Output of a DFT surrogate for materials that may not exist:

ML-r2SCAN+rVV10 with HSE06 band edges gives a Mo(110) contact to 1L Sb2Te3 (remark: this method failed a lab check) an E_c − E_F at the interface of -0.27 eV. ML-r2SCAN+rVV10 with HSE06 band edges predicts that monolayer α-In2Se3 (octahedral In down) on Ti2CCl2 (remark: this method failed a lab check) has an E_c − E_F at the interface of -0.15 eV. ML-r2SCAN+rVV10 with HSE06 band edges predicts that an AuAl2(111) contact to 1L phosphorene (remark: this method failed a lab check) has an E_c − E_F at the interface of 0.42 eV. ML-r2SCAN+rVV10 with HSE06 band edges predicts that monolayer SnSe2 on W(110) (remark: this method failed a lab check) has an E_c − E_F at the interface of 0.50 eV. ML-r2SCAN+rVV10 with HSE06 band edges gives a TaN(100) contact to 1L ZrS3 (remark: this method failed a lab check) an E_c − E_F at the interface of 0.06 eV. ML-r2SCAN+rVV10 with HSE06 band edges gives an Au(110) contact to 1L antimonene (remark: this method failed a lab check) an E_c − E_F at the interface of 0.73 eV. ML-r2SCAN+rVV10 with HSE06 band edges predicts that a NiSi2(111) contact to 1L BiOI (remark: this method failed a lab check) has an E_c − E_F at the interface of -0.25 eV. ML-r2SCAN+rVV10 with HSE06 band edges gives a Zn(0001) contact to 1L WSSe (Se side down) (remark: this method failed a lab check) an E_c − E_F at the interface of 0.84 eV. ML-r2SCAN+rVV10 with HSE06 band edges gives a WSi2(110) contact to 1L PdSe2 (remark: this method failed a lab check) an E_c − E_F at the interface of 0.87 eV. ML-r2SCAN+rVV10 with HSE06 band edges gives a Cu3Au(111) contact to 1L ZrNCl (remark: this method failed a lab check) an E_c − E_F at the interface of 0.23 eV. ML-r2SCAN+rVV10 with HSE06 band edges predicts that an Ir(111) contact to 1L α-In2Se3 (octahedral In down) (remark: this method failed a lab check) has an E_c − E_F at the interface of -0.28 eV. ML-r2SCAN+rVV10 with HSE06 band edges gives a Ta(110) contact to 1L GaS (remark: this method failed a lab check) an E_c − E_F at the interface of 1.61 eV. ML-r2SCAN+rVV10 with HSE06 band edges gives a PdBi2 contact to 1L BiOI (remark: this method failed a lab check) an E_c − E_F at the interface of -0.48 eV. ML-r2SCAN+rVV10 with HSE06 band edges predicts that a Co(0001) contact to 1L WSi2N4 (remark: this method failed a lab check) has an E_c − E_F at the interface of 1.01 eV. ML-r2SCAN+rVV10 with HSE06 band edges predicts that an Y(0001) contact to 1L WS2 (remark: this method failed a lab check) has an E_c − E_F at the interface of 0.57 eV.